Surrogate-model predictions for known or invented materials (not calculations)

Within ML-hybrid DFT (HSE06), Fe on Sb's site in BaSbO2Cl (space group Cmcm) (remark: further charges may be stable) is found to have a transition level above valence band (0/-1) of 1.54 eV.

An In-on-Cu antisite (In_Cu) in tetragonal Cu2FeInTe4 (space group No. 82) was studied in ML-r2SCAN with HSE06 band edges (remark: further charges may be stable), where its transition level above valence band (0/-1) equals 1.07 eV.

N at the S position (N_S) in orthorhombic Ge2SSe (space group No. 26) was studied in ML-r2SCAN+rVV10 with HSE06 band edges (remark: further charges may be stable), where its transition level above valence band (0/-1) equals 0.23 eV.

C at the Sb position (C_Sb) in monoclinic LaSbTe4 (space group No. 14) was studied in ML-r2SCAN with HSE06 band edges (remark: further charges may be stable), where its transition level above valence band (0/-1) equals 0.04 eV.

Within ML-hybrid DFT (HSE06), Be at the Al position (Be_Al) in orthorhombic lithium hexafluoroaluminate (remark: further charges may be stable) is found to have a transition level above valence band (0/-1) of 2.22 eV.

N at the Se position (N_Se) in triclinic Nb2Se9 (space group No. 2) was studied in ML-hybrid DFT (HSE06) (remark: further charges may be stable), where its transition level above valence band (0/-1) equals 1.00 eV.

Co on O's site in CaSiO3 (space group P21/c) was studied in ML-hybrid DFT (HSE06) (remark: further charges may be stable), where its transition level above valence band (0/-1) equals 4.78 eV.

Within ML-r2SCAN with HSE06 band edges, N at the S position (N_S) in triclinic Bi3S6Si (space group No. 2) (remark: further charges may be stable) is found to have a transition level above valence band (0/-1) of 0.16 eV.

Ti on Al's site in Ba3Al4O9 (space group P-1) was studied in ML-r2SCAN with HSE06 band edges (remark: further charges may be stable), where its transition level above valence band (0/-1) equals 5.45 eV.

Br at the Te position (Br_Te) in orthorhombic RuTe2 (ruthenium ditelluride) (space group No. 58) was studied in ML-r2SCAN with HSE06 band edges (remark: further charges may be stable), where its transition level above valence band (0/-1) equals 0.74 eV.

Within ML-DD-RSH-CAM, Te vacancy in HgZn4Te5 (space group P21) (remark: further charges may be stable) is found to have a transition level above valence band (0/-1) of 1.53 eV.

Within ML-r2SCAN+rVV10 with HSE06 band edges, Mn at the In position (Mn_In) in tetragonal AlInSb2 (space group No. 122) (remark: further charges may be stable) is found to have a transition level above valence band (0/-1) of 0.13 eV.

Interstitial H in SrMoO4 (space group P21/c) was studied in ML-hybrid DFT (HSE06) (remark: further charges may be stable), where its transition level above valence band (0/-1) equals 5.01 eV.

Within ML-hybrid DFT (HSE06), a Sr-on-Y antisite (Sr_Y) in orthorhombic CuSe3SrY (space group No. 25) (remark: further charges may be stable) is found to have a transition level above valence band (0/-1) of 0.04 eV.

Al on Ge's site in ScGeBiO5 (space group P-1) was studied in ML-hybrid DFT (HSE06) (remark: further charges may be stable), where its transition level above valence band (0/-1) equals 0.58 eV.

Within ML-r2SCAN+rVV10 with HSE06 band edges, Li at the Zn position (Li_Zn) in tetragonal SeTeZn2 (space group No. 115) (remark: further charges may be stable) is found to have a transition level above valence band (0/-1) of 0.05 eV.

Ge on Sb's site in LiCaSb (space group P-6m2) was studied in ML-hybrid DFT (HSE06) (remark: further charges may be stable), where its transition level above valence band (0/-1) equals 0.06 eV.

Se vacancy in Rb2PbSe3 (space group C2/m) was studied in ML-hybrid DFT (HSE06) (remark: further charges may be stable), where its transition level above valence band (0/-1) equals 1.54 eV.

Within ML-r2SCAN with HSE06 band edges, Rb on Sr's site in SrW2TeO9 (space group P21) (remark: further charges may be stable) is found to have a transition level above valence band (0/-1) of 1.08 eV.

C at the P position (C_P) in monoclinic Al2P4Sr3 (space group No. 15) was studied in ML-r2SCAN with HSE06 band edges (remark: further charges may be stable), where its transition level above valence band (0/-1) equals 0.45 eV.

C at the P position (C_P) in cubic AsGa4P3 (space group No. 215) was studied in ML-r2SCAN+rVV10 with HSE06 band edges (remark: further charges may be stable), where its transition level above valence band (0/-1) equals 0.03 eV.

Within ML-hybrid DFT (HSE06), Se on Br's site in HoBi2O4Br (space group P4/mmm) (remark: further charges may be stable; 4f levels left out) is found to have a transition level above valence band (0/-1) of 1.05 eV.

Within ML-r2SCAN with HSE06 band edges, S on F's site in Ba3Al2F12 (space group Pnnm) (remark: further charges may be stable) is found to have a transition level above valence band (0/-1) of 4.76 eV.

An O monovacancy (V_O) in monoclinic NaO2Pr (space group No. 14) was studied in ML-DD-RSH-CAM (remark: further charges may be stable; 4f levels left out), where its transition level above valence band (0/-1) equals 5.71 eV.